Rough figures, taken from calculations and perturbed at random

We ran approximate HSE06 on a Zn_{Ga}-F_{i} pair in wurtzite gallium(III) nitride [P63mc] (remark: Zn_Ga–F_i can rearrange into a lower defect; F_i can rearrange into a lower defect) and found that its binding energy (positive if they attract) (Zn_Ga(-1) + F_i(0) → Zn_Ga–F_i(-1)) is 0.64 eV.
When F on O's site next to a vacancy of O in HfO2 [Pca21] is calculated with approximate HSE06, the binding energy (positive if they attract) (F_O(+1) + v_O(+1) → F_O–v_O(+2)) is 0.29 eV.
We ran approximate HSE06 on Mg on Sc's site next to Zr on Sc's site in cubic Sc2O3 [Ia-3] and found that its binding energy (positive if they attract) (between neutral defects) is 4.88 eV.
When a Si_{Hf}-Si_{Hf} pair in ordered Hf0.5Zr0.5O2 [Pc] (an ordered alloy) is calculated with approximate HSE06, the binding energy (positive if they attract) (Si_Hf(0) + Si_Hf(+1) → Si_Hf–Si_Hf(+1)) is 1.07 eV.
We ran approximate HSE06 on a C_{O}-H_{i} pair in monoclinic zirconium dioxide [P21/c] and found that its binding energy (positive if they attract) (between neutral defects) is 3.34 eV.
We ran approximate HSE06 on an As_{Si}-Be_{Si} pair in 4H-silicon carbide and found that its binding energy (positive if they attract) (Fermi level at the valence band's top) is 0.52 eV.
We ran approximate HSE06 on a V_{Si}-H_{i} pair in hafnium orthosilicate [I41/amd] (remark: v_Si(-4) may not be converged; v_Si can rearrange into a lower defect) and found that its binding energy (positive if they attract) (v_Si(-4) + H_i(+1) → v_Si–H_i(-3)) is 3.83 eV.
We ran approximate HSE06 on a F_{O}-Hf_{La} pair in A-type lanthana (remark: a level of F_O(0) may be missing; a level of Hf_La(0) may be missing) and found that its binding energy (positive if they attract) (between neutral defects) is 0.65 eV.